Estimates for ideal, clean interfaces

MgGeP2(001)/Ba2BiSbO6(11-20) interface
functional: surrogate r2SCAN+rVV10
work of interfacial separation: 1.12 J/m²

Ir2Si(001)/V(110) interface
functional: surrogate r2SCAN+rVV10
work of interfacial separation: 5.25 J/m²

Ca4Bi2O(001)/PbS(100) interface
functional: surrogate r2SCAN+rVV10
work of interfacial separation: 0.58 J/m²

C2/m Ni3Sn4(100) on Im-3m V(110)
functional: surrogate r2SCAN+rVV10
work of interfacial separation: 3.69 J/m²

Nb3Au(100)/Ca3Ti2O7(100) interface
functional: surrogate r2SCAN+rVV10
remark: this method failed a lab check: work of separation
work of interfacial separation: 1.99 J/m²

Pb(111)–RuO2(110) interface
functional: surrogate r2SCAN+rVV10
remark: this method has passed no lab check, and failed one on pairs that react
work of separation (WoS): 1.37 J/m²

LaZn(110)/ZrGe2(001) interface
functional: surrogate r2SCAN+rVV10
work of interfacial separation: 2.38 J/m²

Pt2Si3(0001)/LaPb3(111) interface
functional: surrogate r2SCAN+rVV10
work of interfacial separation: 1.71 J/m²

Ti8C5(01-12)/TiNiSn(110) interface
functional: surrogate r2SCAN+rVV10
remark: this method failed a lab check: work of separation
work of interfacial separation: 3.43 J/m²

P63/mmc Ti3Al(10-10) on Pnma PbCl2(001)
functional: surrogate r2SCAN+rVV10
remark: this method failed a lab check: work of separation
work of interfacial separation: 1.76 J/m²

CaAg(001)/Pa(110) interface
functional: surrogate r2SCAN+rVV10
work of interfacial separation: 2.11 J/m²

RuO2(101)/Pd4Se(100) interface
functional: surrogate r2SCAN+rVV10
work of interfacial separation: 1.92 J/m²